Surrogate-model predictions

crystal & functional & remark & work of separation [J/m²] \\
\hline
Al(001) on Mo-ended Mo3Si(110) (A15 structure) & estimated r2SCAN+rVV10 & this method has passed no lab check, and failed one on pairs that react & 4.43 \\